At the ML-r²SCAN level, Rb3N4H12F3 [I-43d, no. 220] shows a high-frequency dielectric constant of 2.2.